Surrogate-model predictions

Q: What does ML-estimated r2SCAN+rVV10 give for Ni3N(0001) grown on Nb2B3(111)?
A: The work of separation (WoS) is 4.5 J/m^2.

Task: estimate the ML-estimated r2SCAN+rVV10 result for CoAl(100) grown on LaS(100).
Answer: work of separation (WoS) 3.2 J/m^2

Q: What does ML-estimated r2SCAN+rVV10 give for TaS3(10-1) grown on CoSn2(101)?
A: The work of separation (WoS) is 0.3 J/m^2.

Task: estimate the ML-estimated r2SCAN+rVV10 result for β-W(100) grown on Au(111).
Answer: work of separation (WoS) 4 J/m^2

Q: What does ML-estimated r2SCAN+rVV10 give for hexagonal Co(10-11) grown on IrO2(101)?
A: The work of separation (WoS) is 3.4 J/m^2.

Task: estimate the ML-estimated r2SCAN+rVV10 result for Pm-3m TbMg(100) on R-3m Bi2Te3(0001) (remark: this method failed a lab check: work of separation).
Answer: work of separation (WoS) 2.5 J/m^2

Q: What does ML-estimated r2SCAN+rVV10 give for Nb(110) on CaWO4(112) (scheelite structure) (remark: this method failed a lab check: a work of adhesion's change between two substrates)?
A: The interfacial cleavage energy is 1.5 J/m^2.

Task: estimate the ML-estimated r2SCAN+rVV10 result for Pd(111) grown on ZrTe(10-11).
Answer: work of separation (WoS) 3.7 J/m^2